Throughout this document, values are a machine-learned model's estimates of what the named functional would produce, not calculations or measurements. Some random noise has been added.

ML-predicted DFT-r2SCAN | an extra Mo atom between lattice sites in the interfacial region of YSi/SiGe(110) (remark: an idealized interface) | segregation energy per dopant atom | -1.6 eV
Applied to Ag(111)/rhombohedral MoB2-structured MoB2(01-12) with C at 4.6 atoms per nm² between film and substrate (remark: this method has passed no lab check, and failed one on pairs that react), ML-predicted r²SCAN+rVV10 gives the film-substrate work of separation (including relaxation, with the impurity remaining on the surface where it is more stable) as 1.8 J m-2.
In this work, the binding energy (positive if they attract) (between neutral defects) for a B interstitial defect adjacent to a Zr interstitial defect in alpha-quartz SiO2 at the ML-predicted DFT-HSE06 level is 2.11 eV.
The binding energy E_b (neutral defects, energy released on pairing) obtained with ML-predicted DFT-HSE06 for a vacancy of As next to interstitial Mo in cubic BAs (F-43m) is about 4.0 eV.
Property: pairing energy for neutral pair from neutral constituents (positive means attraction); system: a calcium–cadmium defect pair (Ca_{Si}–Cd_{Si}) in diamond cubic silicon (Fd-3m); ML-predicted DFT-HSE06 value: 1.8 eV.
Checked the ML-predicted DFT-HSE06 pairing energy (neutral defects, isolated defects minus complex) for a pair made of N in an interstitial position and vanadium in an interstitial position in tetragonal GeO₂ and got 3.6 eV.
